In place of calculations or measurements, all entries below give a machine-learned model's estimate of what the named method would yield. Some random noise has been added.

Here the interfacial dopant segregation energy for gallium at a site normally held by Ge located at the germanium(100)/dinickel silicide boundary (remark: an idealized interface) is given by ML-estimated DFT (r2SCAN) as -0.2 eV.
If you need the incremental interstitial binding energy for an interstitial hydrogen atom attached to a vacancy decorated with one Be on adjacent substitutional sites in diamond-cubic germanium (remark: all defects neutral), ML-estimated hybrid DFT (HSE06) gives 2.7 eV.
The predicted binding energy for neutral pair from neutral constituents (positive = bound) for the vacancy–aluminum complex (V$_{\mathrm{La}}$–Al$_{\mathrm{La}}$) in A-La$_2$O$_3$, using ML-estimated hybrid DFT (HSE06), is -0.1 eV.
The short answer is that the ML-estimated DFT (r2SCAN) work of separation (relaxed, with the impurity staying on whichever surface gives the lower energy) for the silver(111)/strontium orthotitanate (001) interface with 1.3e15 chromium atoms per square centimetre (remark: not checked against measurements) is about 1.2 J m-2.
Within the ML-estimated hybrid DFT (HSE06) approximation, the pair binding energy for neutral pair from neutral constituents (positive means attraction) for substitutional Se on the As site paired with substitutional O on the As site in cubic boron arsenide (F-43m, cubic) takes the value about 0.9 eV.
The entry for the hydrogen interstitial at the plane of contact between tungsten disilicide and silicon(100) (remark: an idealized interface) records the ML-estimated DFT (r2SCAN) best-site segregation energy as -2.1 eV.
ML-estimated hybrid DFT (HSE06) | a complex of one vacancy and three Zn and one N on adjoining lattice sites in germanium | overall cluster binding energy (all species neutral, positive when more stable than the fully separated parts) | 4.26 eV
The predicted binding energy (positive if they attract) (between neutral defects) for a pair made of a scandium-for-silicon substitution and a lithium interstitial defect in zincblende SiGe (ordered alloy phase), using ML-estimated hybrid DFT (HSE06), is 1.58 eV.
Using ML-estimated hybrid DFT (HSE06), we find that the binding energy for neutral pair from neutral constituents (positive means attraction) for the fluorine–tantalum complex (F$_{\mathrm{O}}$–Ta$_{\mathrm{Ce}}$) in fluorite cerium dioxide is -0.17 eV.
ML-estimated hybrid DFT (HSE06) binding energy (positive if they attract) (between neutral defects) for a Hf_Si-Se_Si pair in silicon: 1.4 eV.
In the case of the copper(001)/zirconium nitride (001) interface after the addition of zirconium at an areal density of 10.7 nm^-2 (remark: this method has passed no lab check, and failed one on pairs that react), the work of separation (relaxed, with the impurity staying on whichever surface gives the lower energy) from ML-estimated r2SCAN+rVV10 is 3.72 J m-2.
For a system consisting of substitutional bismuth on the Si site located at the silicon(100)/PdSn3 boundary (remark: an idealized interface), the ML-estimated DFT (r2SCAN) solute segregation energy (energy with the dopant at its preferred interface site less that with it in the semiconductor) is -1.62 eV.
The ML-estimated DFT (r2SCAN) data give the interfacial segregation energy (energy at the preferred interface site, taking the semiconductor interior as zero) for the erbium/silicon(111) interface with tellurium occupying one Si site (remark: an idealized interface) as -0.9 eV.
ML-estimated hybrid DFT (HSE06) | Na on Ge's site next to interstitial W in zinc-blende SiGe (F-43m, an ordered alloy) | binding energy (positive if they attract) (between neutral defects) | about 2.1 eV
Method: ML-estimated DFT (r2SCAN); property: work of adhesion (energy per area to part the interface into relaxed surfaces, leaving the impurity where the energy is lower); structure: strontium(111) deposited over 4.9e14 atoms/cm² of silicon on TaN-terminated ditantalum nitride (-12-11) (remark: not checked against measurements); value: 2.1 J m-2.
As for the CaGe (CrB type)/germanium(110) heterointerface hosting substitutional silicon on the Ge site (remark: an idealized interface), the interfacial dopant segregation energy with ML-estimated DFT (r2SCAN) comes out at 0.06 eV.
The entry for antimony(0001) on rutile-structured titanium dioxide (110) with 7.3e14 atoms/cm² of oxygen between them (remark: not checked against measurements) records the ML-estimated DFT (r2SCAN) work of separation (relaxed, with the impurity staying on whichever surface gives the lower energy) as about 1.2 J m-2.
